Estimates for ideal, clean interfaces

Au(001)–Si-terminated X1 oxyorthosilicate-structured La2SiO5(010) interface by ML-estimated r²SCAN+rVV10 (remark: this method failed a lab check: a work of adhesion's change between two substrates) => W_sep 0.71 J/m2
Pm-3n Nb3Pt(100) on Pnma NiGe(011) by ML-estimated r²SCAN+rVV10 => W_sep 3.93 J/m2
Cmcm CaAg(010) on P2/c MgWO4(110) by ML-estimated r²SCAN+rVV10 (remark: this method failed a lab check: work of separation) => W_sep 1.17 J/m2
film of face-centered cubic Ag(100) on monoclinic CuAl(10-1) by ML-estimated r²SCAN+rVV10 => W_sep 2.11 J/m2
film of cubic Mo3Si(110) on tetragonal LaCuOSe(100) by ML-estimated r²SCAN+rVV10 (remark: this method failed a lab check: work of separation) => W_sep 2.3 J/m2
film of cubic Nb3Ge(110) on cubic SrMnO3(110) by ML-estimated r²SCAN+rVV10 (remark: this method failed a lab check: work of separation) => W_sep 3.59 J/m2
film of cubic PtP2(100) on tetragonal ThOTe(001) by ML-estimated r²SCAN+rVV10 => W_sep 1.01 J/m2
CoAl(110)–TiO2(001) (brookite type) interface by ML-estimated r²SCAN+rVV10 (remark: this method failed a lab check: a work of adhesion's change between two substrates) => W_sep 1.48 J/m2
Imm2 Cu2GeTe3(101) on Fm-3m LaMg3(100) by ML-estimated r²SCAN+rVV10 => W_sep 2.08 J/m2
P6/mmm TiB2(10-12) on P63/mmc Pt2B(0001) by ML-estimated r²SCAN+rVV10 => W_sep 3.84 J/m2
NiAl(110)–Hf-terminated orthorhombic perovskite-structured SrHfO3(010) interface by ML-estimated r²SCAN+rVV10 (remark: this method failed a lab check: a work of adhesion's change between two substrates) => W_sep 1.3 J/m2
Fm-3m CaF2(110) on I-42d ZnGeP2(110) by ML-estimated r²SCAN+rVV10 => W_sep 0.75 J/m2
film of fcc Au(111) on orthorhombic HfTe5(021) by ML-estimated r²SCAN+rVV10 => W_sep 0.92 J/m2
film of orthorhombic BaAg2(112) on hexagonal Ni3N(10-11) by ML-estimated r²SCAN+rVV10 => W_sep 2.75 J/m2
film of hexagonal HfB2(10-11) on B2 TbMg(110) by ML-estimated r²SCAN+rVV10 => W_sep 2.69 J/m2
film of cubic LaNi2(111) on hexagonal TiB2(0001) by ML-estimated r²SCAN+rVV10 => W_sep 4.47 J/m2